Calculated results with some random noise added

Q: What does approximate HSE06 give for a N interstitial beside a Si atom occupying an Al site in wurtzite AlN?
A: The reaction energy gain for Si_Al(+1) + N_i(+1) → Si_Al–N_i(+2) is -0.54 eV.

Task: estimate the approximate HSE06 result for the nearest-neighbour pair of the Si_i defect and B occupying one Si site in diamond cubic Si (Fd-3m).
Answer: binding energy of the -1 complex 0.52 eV

Task: estimate the approximate HSE06 result for In occupying one Ga site immediately neighbouring a vacant Ga site in monoclinic Ga2O3 (remark: In_Ga–v_Ga can rearrange into a lower defect; v_Ga can rearrange into a lower defect).
Answer: binding energy of the pair in charge state -1 0.14 eV

Q: What does approximate HSE06 give for tantalum in place of one hafnium atom next to a zirconium vacancy in Hf0.5Zr0.5O2 in hafnia's polar orthorhombic form, with Hf and Zr in alternate (001) planes (remark: the host may rearrange around Ta_Hf–v_Zr(0); Ta_Hf–v_Zr can rearrange into a lower defect; the host may rearrange around v_Zr(-1); v_Zr can rearrange into a lower defect)?
A: The binding energy associated with Ta_Hf(+1) + v_Zr(-1) → Ta_Hf–v_Zr(0) is 0.27 eV.

Q: What does approximate HSE06 give for the nearest-neighbour configuration of Al at a site normally held by Ti and substitutional F on the O site in anatase TiO2?
A: The complex binding energy, Al_Ti(-1) + F_O(+1) → Al_Ti–F_O(0) is -0.15 eV.

Task: estimate the approximate HSE06 result for the Mg_Zr substitutional defect with Ga occupying one Zr site as its nearest neighbour in monoclinic ZrO2 (remark: the host may rearrange around Ga_Zr–Mg_Zr(0)).
Answer: binding energy with pair and constituents neutral 1.17 eV

Task: estimate the approximate HSE06 result for the O vacancy in the first coordination shell of a single La atom replacing Hf in monoclinic HfO2 (P21/c).
Answer: fixed-charge binding energy for La_Hf(-1) + v_O(-1) → La_Hf–v_O(-2) 0.4 eV

Q: What does approximate HSE06 give for a nearest-neighbor pair of Si substituting for Al and Ca replacing an Al atom in α-Al2O3?
A: The binding energy of the +1 complex is 0.57 eV.

Task: estimate the approximate HSE06 result for a H_i interstitial beside phosphorus in place of one silicon atom in 4H-SiC.
Answer: binding energy in the neutral charge state 1.82 eV

Q: What does approximate HSE06 give for substitutional O on the N sublattice beside Mn at a Ga site in alpha-GaN?
A: The complex binding energy for total charge +2 is -0.25 eV.

Q: What does approximate HSE06 give for Be in place of one B atom paired with a Si_B substitution in zinc-blende BN?
A: The binding energy (attraction positive) for Be_B(-1) + Si_B(+1) → Be_B–Si_B(0) is 0.27 eV.

Q: What does approximate HSE06 give for a single Mg atom replacing In as a nearest neighbour of Mg at a site normally held by In in bixbyite In2O3 (remark: the host may rearrange around Mg_In–Mg_In(+1); the host may rearrange around Mg_In(+1))?
A: The pair binding energy for a Fermi level at the host's own trapped hole's level is 1.19 eV.